# Output of a DFT surrogate for materials that may not exist

cubic BPd2Sn (Fm-3m, #225), (110) surface plane by ML-RPBE => OH adsorption energy (RPBE) -0.41 eV